All values below are estimates from a machine-learned model of what the named method would give, not calculations or measurements. Some random noise has been added.

Evaluating the interstitial trapping energy (energy before capture minus energy after, neutral charge states throughout) for the complex formed when interstitial chlorine joins a vacancy with one N on neighbouring lattice sites in germanium with ML-predicted HSE06 gives 3.4 eV.
With ML-predicted r2SCAN, the bulk-to-interface transfer energy (dopant energy at the best interface site minus that in the semiconductor) for the palladium interstitial at the SiGe(110) face beneath a layer of Cu (fcc) (remark: an idealized interface) is -1.39 eV.
Method: ML-predicted r2SCAN; property: best-site segregation energy (interface minus semiconductor interior); structure: an interface between NbPtSi (relaxed from COD 1522281) and Si(100) containing zinc on the Si sublattice (remark: an idealized interface); value: -1.4 eV.
The ML-predicted r2SCAN result for the bulk-to-interface transfer energy (dopant energy at the best interface site minus that in the semiconductor) of the MoAl₅/Si(111) interface with the platinum interstitial (remark: an idealized interface) is about -2.7 eV.
We consider Rh(111) on LiF(001) with 1/4 ML of carbon trapped beneath the film (remark: this method failed a lab check: a work of adhesion's change between two substrates), for which the ML-predicted r²SCAN+rVV10 work of separation (relaxed separated slabs minus the joined interface, per unit area, with the impurity on its preferred side) is 0.4 J m⁻².
ML-predicted r2SCAN impurity-modified work of separation for the Pt(111)/O-terminated PtCoO₂(0001) interface with an amount of aluminum equivalent to 1/4 ML (remark: not checked against measurements): about 1.9 J m⁻².
The interfacial work of separation (both surfaces relaxed, impurity retained by the one that binds it more strongly) for NiAl(110) on MoSi₂(001) with an amount of silicon equivalent to 0.70 ML where the two meet (remark: this method has passed no lab check, and failed one on pairs that react), according to ML-predicted r²SCAN+rVV10, is 2.33 J m⁻².
The table lists the ML-predicted r2SCAN interfacial work of separation for Cd(0001) on baddeleyite-type HfO₂(001) with 3.8e14 atoms/cm² of chlorine between them (remark: not checked against measurements) as 0.6 J m⁻².
The ML-predicted r²SCAN+rVV10 value of the relaxed separation work (lower of the values for leaving the impurity on the film or on the substrate) for the Bi(0001)/W-terminated WC(0001) junction incorporating nitrogen impurities at 6.8e14 cm⁻² (remark: this method has passed no lab check, and failed one on pairs that react) is about 0.81 J m⁻².
Note on the ZrGe/Si(100) heterointerface hosting aluminum on the Si sublattice (remark: an idealized interface): segregation energy (energy change on moving the dopant from inside the semiconductor to its most stable interface site) with ML-predicted r2SCAN is -1.5 eV.
The ML-predicted HSE06 data give the association energy (neutral defects, energy released on pairing) for a complex of a fluorine-on-silicon substitution and a sulfur-on-silicon substitution in zinc-blende SiGe (ordered mixed crystal) as 1.1 eV.
The entry for an interstitial copper atom at an interface site in the Zr₀.₇La₀.₃O₁.₈₅/Si(100) stack (remark: an idealized interface; a learned potential made the glass) records the ML-predicted r2SCAN segregation energy (final minus initial energy as the dopant leaves the semiconductor interior for the best interface site) as -0.4 eV.
Result for a monovacancy with one Al and three Sb substituted in its first shell in diamond-cubic Ge (Fd-3m), ML-predicted HSE06 level, total complex binding energy (summed formation energies of the neutral constituents minus that of the neutral cluster): 4.61 eV.
At the ML-predicted HSE06 level, the Eb (neutral pair from neutral constituents, energy released on pairing) for the Sb–Nb complex (Sb_Si–Nb_i) in zinc-blende carborundum is about 0.6 eV.
Question: For NbN(001) coated with Pd(001), with 0.31 ML of carbon at the boundary (remark: this method has passed no lab check, and failed one on pairs that react), what is the relaxed work of separation (cost per unit area of detaching the film, with the impurity on the more favourable face) in ML-predicted r²SCAN+rVV10? Answer: 1.88 J m⁻².
The ML-predicted HSE06 prediction for the pairwise binding energy of one chlorine atom in place of a host S atom and titanium at a site normally held by W in adjacent positions in the ML WS₂ lattice (remark: all defects neutral) is 2.5 eV.
